Approximate values: calculated results with some random noise added.

The approximate r2SCAN meta-GGA functional places the energy of vacancy formation for the Cu–vacancy pair moving on the Pt sublattice in fcc platinum at 0.59 eV.
Checked the approximate HSE06 hybrid DFT complex binding energy (neutral defects, isolated defects minus complex) for Na on Sn's site next to Na on Sn's site in α-SnO (P4/nmm) and got about 0.0 eV.
System: the Ru host with Se solute at T = 550 K; functional: approximate r2SCAN meta-GGA; grain-boundary segregation free energy ΔG_seg: -1.14 eV.
Modelling an InxGa1−xSb (x = 0.5)/InxAl1−xSb (x = 0.1875) heterostructure (substrate: In0.1875Al0.8125Sb(001)) with approximate HSE06 + spin-orbit coupling, one finds that the conduction band lineup (In0.1875Al0.8125Sb measured from In0.5Ga0.5Sb) is 0.68 eV.
In approximate HSE06 hybrid DFT, the complex binding energy (neutral defects, isolated defects minus complex) associated with the Mg_Zn-Ag_Zn complex in B4 zinc oxide is about 0.07 eV.
Next is the Y(10-10)/single-layer WS2 contact, where approximate r2SCAN+rVV10 puts the unrelaxed work of separation W_sep at 1.7 J m⁻².
The complex binding energy (neutral defects, isolated defects minus complex) for the O_i-Mg_Si complex in beta-silicon nitride (remark: Mg_Si–O_i(0) can rearrange into a lower defect; Mg_Si–O_i can rearrange into a lower defect), according to approximate HSE06 hybrid DFT, is about 0.8 eV.
Evaluating the upper limit of the migration energy within the (1 0 0) plane for Hf migration by the interstitial mechanism in Si2N2O (Cmc21, orthorhombic, charge +2, unpaired electrons: 2) with approximate r2SCAN meta-GGA gives 4.05 eV.
Checked the approximate r2SCAN+rVV10 with HSE06 band edges valence band lineup (PtSeTe measured from WSeTe) for WSeTe on PtSeTe (remark: this method failed a lab check: barrier for holes) and got about 0.1 eV.
In approximate r2SCAN with HSE06 band edges, the barrier height Φ_Bp associated with the amorphous HfO2/Pt3Rh interface (remark: a learned potential made the glass; doubtful) is 2.44 eV.
In the approximate r2SCAN meta-GGA description of interstitial Cu at the In0.5Ga0.5P/GaAs(001) interface (1.56×10¹⁴ cm⁻²), the partitioning energy (bulk In0.5Ga0.5P minus bulk GaAs) is -0.24 eV.
Applied to substitutional Be on Ge or Si sites at the Ge/Si(110) interface (1.59×10¹⁴ cm⁻²), approximate HSE06 hybrid DFT gives the dopant segregation energy (interface minus Si bulk) as -1.2 eV.
The approximate HSE06 hybrid DFT number for the dopant segregation energy (interface minus Ge bulk) of Cu as an interstitial at the interface of Ge on Si(110) (1.59×10¹⁴ per cm²) (remark: another sort of site lies lower) is about -0.28 eV.
For a system consisting of the BaCl2(100)/Ga2AsP(100) [zincblende (110)] heterojunction, the approximate r2SCAN+rVV10 with HSE06 band edges conduction band lineup (BaCl2 measured from Ga2AsP) is 0.63 eV.
The metastable (+3/+4) level relative to the valence band maximum obtained with approximate r2SCAN meta-GGA for the V_O-V_O complex in HZO (No. 7, modeled as an ordered alloy) is about 3.17 eV.
